Estimated by a model fitted to DFT

orthorhombic Pd₃Te₂(010)/rhombohedral LaCuO₃(10-14) interface; ML-estimated r2SCAN+rVV10; work of separation: 1.32 J/m2
cubic SrTl(100)/hexagonal BeO(11-20) interface; ML-estimated r2SCAN+rVV10 (remark: this method failed a lab check: work of separation); work of separation: 0.7 J/m2
Pm-3m FeCo(110) on I4/mcm Nb5Si3(100); ML-estimated r2SCAN+rVV10; work of separation: 4.11 J/m2
Sn(100) bonded to YTaO₄(010); ML-estimated r2SCAN+rVV10 (remark: this method failed a lab check: a work of adhesion's change between two substrates); work of separation: 0.44 J/m2
Im-3m Na(111) on Fm-3m Rh(111); ML-estimated r2SCAN+rVV10; work of separation: 1.73 J/m2
Ti(0001) bonded to Si-terminated La₂SiO₅(010); ML-estimated r2SCAN+rVV10 (remark: this method failed a lab check: a work of adhesion's change between two substrates); work of separation: 1.72 J/m2
cubic ZrN(100)/cubic RuSi(110) interface; ML-estimated r2SCAN+rVV10 (remark: this method failed a lab check: work of separation); work of separation: 2.66 J/m2
Cmcm Sr2Ta2O7(010) on Fm-3m LiF(100); ML-estimated r2SCAN+rVV10; work of separation: 0.37 J/m2
Pd(001) bonded to CoSi₂(110); ML-estimated r2SCAN+rVV10 (remark: this method has passed no lab check, and failed one on pairs that react); work of separation: 4.22 J/m2
Pb(111) bonded to VC(001); ML-estimated r2SCAN+rVV10 (remark: this method has passed no lab check, and failed one on pairs that react); work of separation: 0.94 J/m2
rhombohedral Pt₂Te₃(0001)/orthorhombic CaAg(010) interface; ML-estimated r2SCAN+rVV10; work of separation: 1.18 J/m2
orthorhombic IrSi(101)/hexagonal CrSi₂(10-10) interface; ML-estimated r2SCAN+rVV10 (remark: this method failed a lab check: work of separation); work of separation: 3.38 J/m2
Cmcm NiB(010) on Cmce Ga(111); ML-estimated r2SCAN+rVV10; work of separation: 2.21 J/m2
orthorhombic SrCaSi(001)/ilmenite-type CaSnO₃(0001) interface; ML-estimated r2SCAN+rVV10; work of separation: 1.12 J/m2
skutterudite CoSb₃(110)/rhombohedral RbNdS₂(10-14) interface; ML-estimated r2SCAN+rVV10; work of separation: 0.74 J/m2
orthorhombic TiSi(210)/wolframite InNbO₄(010) interface; ML-estimated r2SCAN+rVV10 (remark: this method failed a lab check: work of separation); work of separation: 1.74 J/m2
Fm-3m CdF2(111) on F-43m AlP(111)A; ML-estimated r2SCAN+rVV10; work of separation: 1.89 J/m2
Pmmn Cu3Sn(100) on I4/mmm MoSi2(110); ML-estimated r2SCAN+rVV10; work of separation: 2.59 J/m2
orthorhombic SrRuO₃(010)/B2 TbMg(100) interface; ML-estimated r2SCAN+rVV10; work of separation: 5.78 J/m2
tetragonal TaMoN(001)/chalcopyrite-type CuPN₂(101) interface; ML-estimated r2SCAN+rVV10 (remark: this method failed a lab check: work of separation); work of separation: 2.02 J/m2
orthorhombic Ti₆Ge₅(010)/stannite Ag₂ZnSnS₄(001) interface; ML-estimated r2SCAN+rVV10 (remark: this method failed a lab check: work of separation); work of separation: 1.43 J/m2
tetragonal Ta₅Si₃(110)/trigonal GeO₂(01-11) interface; ML-estimated r2SCAN+rVV10 (remark: this method failed a lab check: work of separation); work of separation: 3.7 J/m2
R-3c AlF3(01-12) on P-3m1 Rb2PtC2(11-20); ML-estimated r2SCAN+rVV10; work of separation: 0.55 J/m2
monoclinic Ta₆S(001)/rutile IrO₂(100) interface; ML-estimated r2SCAN+rVV10; work of separation: 6.05 J/m2
Pm-3m HoHg(110) on Cmc21 Si2N2O(110); ML-estimated r2SCAN+rVV10 (remark: this method failed a lab check: work of separation); work of separation: 2.5 J/m2
half-Heusler NbFeSb(110)/tetragonal PbTiO₃(100) interface; ML-estimated r2SCAN+rVV10; work of separation: 1.69 J/m2
hexagonal TaSi₂(0001)/hexagonal CdSe(0001)A interface; ML-estimated r2SCAN+rVV10 (remark: this method failed a lab check: work of separation); work of separation: 1.22 J/m2
tetragonal Zr₂Ni(101)/tetragonal WSi₂(001) interface; ML-estimated r2SCAN+rVV10; work of separation: 4.39 J/m2
Sb(0001) on MgO(110) (rock salt structure); ML-estimated r2SCAN+rVV10 (remark: this method failed a lab check: a work of adhesion's change between two substrates); work of separation: 0.54 J/m2
tetragonal TiGa₃(112)/hexagonal YGa₂(10-11) interface; ML-estimated r2SCAN+rVV10; work of separation: 2.16 J/m2
AlB2-type YSi₂(11-20)/rhombohedral InSe(0001) interface; ML-estimated r2SCAN+rVV10 (remark: this method failed a lab check: work of separation); work of separation: 0.55 J/m2
hexagonal Nb₂AlC(0001)/trigonal ZrTe₂(0001) interface; ML-estimated r2SCAN+rVV10; work of separation: 2.05 J/m2